Output of a DFT surrogate for known or invented materials.

When F2OSe (No. 190) is calculated with ML-HSE06, the electronic permittivity is 2.48.
When P6422 TaSi2(0001) on Pnma P2O5(100) is calculated with ML-r²SCAN+rVV10 with HSE06 band edges (remark: this method failed a lab check), the electron barrier is 0.64 eV.
When the InAlAs (In content 6.25%)–Al0.875Ga0.125As0.5625P0.4375 heterointerface, (001) orientation, at the in-plane lattice constant of GaAs is calculated with ML-HSE06 + SOC (remark: this method failed a lab check), the hole barrier from the first layer into the second is 0.15 eV.
When H12K2MgRu2V2 (No. 164) is calculated with ML-r2SCAN, the electronic permittivity is 5.65.
We ran ML-r²SCAN+rVV10 with HSE06 band edges on cubic AuZn(110) on an orthorhombic GeAsSe(001) substrate, lattice match 2 (remark: this method failed a lab check) and found that its electron barrier is 0.75 eV.
When TaNiB2Mo (R3m) is calculated with ML-PBEsol + SOC, the phonon-limited resistivity at 300 K is 25.3 μΩ cm.
When CoRhSb2Ti2 (No. 6) is calculated with ML-r2SCAN, the hole mass is 1.26 m_e.
When LaPd8 (I4/mmm) is calculated with ML-r2SCAN, the formation energy is -0.36 eV per atom.
When AlP/In0.1875Ga0.8125P on GaAs(001) is calculated with ML-HSE06 + SOC (remark: this method failed a lab check), the hole barrier from the first layer into the second is -0.54 eV.
We ran ML-r²SCAN+rVV10 on a film of cubic LaPb3(110) on monoclinic BiVO4(010) (remark: this method failed a lab check) and found that its work of separation is 1.27 J/m².
We ran ML-r2SCAN on ordered ZnHf0.5Ti0.5N2 (No. 9) and found that its mean lattice thermal conductivity with one isotope of each element at 300 K by the Boltzmann equation in r2SCAN is 11.5 W/(m K).
We ran ML-HSE06 on amorphous Si90La10 oxynitride with 27% N (remark: a learned potential made the glass) and found that its predicted gap with tail states is 4.57 eV.